compound & method & remark & predicted Tauc gap energy E$_{T}$ [eV] \\
\hline
amorphous Sb37Ge16Se47 & ML-r²SCAN with HSE06's shift & a learned potential made the glass; this method failed a lab check & 0.78 \\
a-As$_{38}$Ga$_{8}$In$_{10}$Se$_{44}$ & ML-r²SCAN with HSE06's shift & a learned potential made the glass; this method failed a lab check & 1.23 \\
a-Ta$_{50}$Te$_{44}$Se$_{6}$ & ML-r²SCAN with HSE06's shift & a learned potential made the glass; this method failed a lab check & 1.82 \\
amorphous Si16Ge47S18Se19 & ML-r²SCAN with HSE06's shift & a learned potential made the glass; this method failed a lab check & 0.87 \\
amorphous Al6Se94 & ML-r²SCAN with HSE06's shift & a learned potential made the glass; this method failed a lab check & 1.42 \\
amorphous Ta44Nb37Y19 oxide & ML-r²SCAN with HSE06's shift & a learned potential made the glass; this method failed a lab check & 4.43 \\
a-Ge$_{13}$Sb$_{9}$Se$_{63}$S$_{15}$ & ML-r²SCAN with HSE06's shift & a learned potential made the glass; this method failed a lab check & 1.65 \\
amorphous 74GeO$_{2}$-16SiO$_{2}$-10TeO$_{2}$ (mol%) & ML-r²SCAN with HSE06's shift & a learned potential made the glass; this method failed a lab check & 4.82 \\